Surrogate-model predictions for real and hypothetical materials

| crystal | functional | unrelaxed work of adhesion [J/m^2] |
|---|---|---|
| monolayer zirconium trisulfide/rhenium(0001) interface | ML-r2SCAN+rVV10 | 3.40 |
| monolayer palladium disulfide/purple plague (111) interface | ML-r2SCAN+rVV10 | 1.42 |
| monolayer SnSe on Au(100) | ML-r2SCAN+rVV10 | 1.02 |
| monolayer platinum diselenide/nickel disilicide (110) interface | ML-r2SCAN+rVV10 | 0.50 |
| monolayer tin diselenide/antimony(01-12) interface | ML-r2SCAN+rVV10 | 0.38 |
| monolayer InSe on Ir(100) | ML-r2SCAN+rVV10 | 2.04 |
| monolayer MoSSe (Se side down)/palladium ditelluride interface | ML-r2SCAN+rVV10 | 0.30 |
| monolayer tin selenide/silver(100) interface | ML-r2SCAN+rVV10 | 0.89 |
| monolayer germanium monosulfide/tantalum(110) interface | ML-r2SCAN+rVV10 | 5.05 |
| monolayer BiOI on TaSe2 | ML-r2SCAN+rVV10 | 0.24 |
| monolayer bismuth oxybromide/aluminum(110) interface | ML-r2SCAN+rVV10 | 0.31 |
| monolayer GaS on Rh(111) | ML-r2SCAN+rVV10 | 1.23 |
| monolayer GeS on TiSe2 | ML-r2SCAN+rVV10 | 0.32 |
| monolayer antimonene/ruthenium(10-11) interface | ML-r2SCAN+rVV10 | 2.75 |
| monolayer germanium monosulfide/copper(100) interface | ML-r2SCAN+rVV10 | 1.27 |
| monolayer gallium telluride/ruthenium(11-20) interface | ML-r2SCAN+rVV10 | 2.28 |
| monolayer gallium(II) sulfide/palladium(111) interface | ML-r2SCAN+rVV10 | 1.16 |
| monolayer arsenene/purple plague (111) interface | ML-r2SCAN+rVV10 | 0.78 |
| monolayer molybdenum diselenide/zirconium ditelluride interface | ML-r2SCAN+rVV10 | 0.27 |
| monolayer zirconium trisulfide/lead(100) interface | ML-r2SCAN+rVV10 | 0.36 |
| monolayer antimonene/tin(101) interface | ML-r2SCAN+rVV10 | 0.44 |
| monolayer antimonene/silver(111) interface | ML-r2SCAN+rVV10 | 0.90 |
| monolayer h-BN/PtTe interface | ML-r2SCAN+rVV10 | 0.26 |
| monolayer bismuth oxychloride/zirconium silicon selenide interface | ML-r2SCAN+rVV10 | 0.22 |